Estimated by a model fitted to DFT

wurtzite GaN (P63mc), interstitial Ga next to interstitial Li by estimated hybrid DFT (HSE06) (remark: shallow levels aren't counted) -> transition level above valence band (+2/0) 2.95 eV
rock-salt TaC, carbon-vacancy-assisted migration of carbon-site germanium by estimated DFT (r2SCAN) -> migration barrier 4.01 eV
HfZrO4 (Pc), vacancy of Zr next to a vacancy of Zr, an ordered alloy by ML-estimated hybrid DFT (HSE06) -> binding energy (positive if they attract) (between neutral defects) 1.46 eV
zinc-blende GaP, sulfur diffusing interstitially, doubly negative by ML-estimated hybrid DFT (HSE06) -> migration barrier 1.22 eV